About these data: all values are estimated by a machine-learned model of the named method and are neither calculated nor measured. Some random noise has been added.

Based on surrogate DFT-r2SCAN, the relaxed adhesion energy (work per area to split the interface, minimized over which surface keeps the impurity) for Ni(111) on Y2O3(110) with S at a dose of 6.3e14 cm^-2 where the two meet (remark: not checked against measurements) is estimated at 0.63 J/m².
Based on surrogate DFT-r2SCAN, the relaxed work of adhesion for Sn(100) on Li3PO4(110) with Mg impurities at 8.7e14 cm⁻² between them (remark: not checked against measurements) is estimated at 0.5 J/m².
If surrogate r2SCAN+rVV10 is used for Sn(100) on GaN(10-10) with O at a dose of 1.0e15 cm^-2 trapped beneath the film (remark: this method failed its lab check), the resulting separation energy per unit area (after relaxation, impurity kept on the side that minimizes the energy) is 1.87 J/m².
Note that the surrogate DFT-r2SCAN relaxed work of separation (cost per unit area of detaching the film, with the impurity on the more favourable face) for Rh(111) deposited over 9.0e14 S atoms per square centimetre on baddeleyite-type ZrO2(-111) (remark: not checked against measurements) is 0.0 J/m².
For a system consisting of a film of Nb(110) on LaScO3(010) with a sheet density of 1.2e15 C atoms per cm² at the interface (remark: not checked against measurements), the surrogate DFT-r2SCAN interfacial work of separation is 1.78 J/m².
Note that the surrogate r2SCAN+rVV10 work of separation for Sn(100)/V-terminated V2AlC(0001) with B at 7.0 atoms per nm² between film and substrate (remark: this method has passed no lab check, and failed one on pairs that react) is about 2.7 J/m².
Evaluating the relaxed work of adhesion for an interface holding C impurities at 3.5e14 cm⁻² between Ag(001) and Si-terminated V3Si(111) (remark: this method has passed no lab check, and failed one on pairs that react) with surrogate r2SCAN+rVV10 gives 2.0 J/m².
Modelling the NiAl(110)/Ti-terminated TiB2(0001) interface after the addition of 8.0 atoms of Al per square nanometre (remark: this method has passed no lab check, and failed one on pairs that react) with surrogate r2SCAN+rVV10, one finds that the relaxed interfacial work of separation is 3.0 J/m².
In this work, the relaxed work of separation for Ca(001) on β-gallia-type Ga2O3(100) with a sheet density of 1.4e15 B atoms per cm² between them (remark: not checked against measurements) at the surrogate DFT-r2SCAN level is about 0.8 J/m².
The work of separation (relaxed separated slabs minus the joined interface, per unit area, with the impurity on its preferred side) for the In(101)/HfN(001) interface with 10.7 atoms/nm² of F (remark: not checked against measurements), according to surrogate DFT-r2SCAN, is 0.4 J/m².
Our surrogate r2SCAN+rVV10 estimate of the work of adhesion (energy per area to part the interface into relaxed surfaces, leaving the impurity where the energy is lower) for Cr(110)/N-terminated tungsten carbide-type TaN(0001) with N at a dose of 4.0e14 cm^-2 between film and substrate (remark: this method has passed no lab check, and failed one on pairs that react) is 3.6 J/m².
